Surrogate-model predictions

- ZnTe (F-43m), Ca on Zn's site next to interstitial Na: estimated HSE06 hybrid DFT binding energy ((Ca_Zn–Na_i)⁺ from Ca_Zn⁰ + Na_i⁺, positive = bound) 0.14 eV
- theta-aluminium oxide, Ni_i–Co_i complex: ML-estimated HSE06 hybrid DFT (remark: shallow levels aren't counted) (3+/2+) defect level above the top of the valence band 1.87 eV
- monoclinic zirconium oxide (P21/c, No. 14), W_Zr–Ba_Zr complex: estimated HSE06 hybrid DFT binding energy (neutral defects, positive = bound) 4.46 eV
- dicopper oxide (Pn-3m, No. 224), Ti_Cu–C_O complex: ML-HSE06 hybrid DFT (remark: shallow levels aren't counted) (+/0) defect level above the top of the valence band 0.2 eV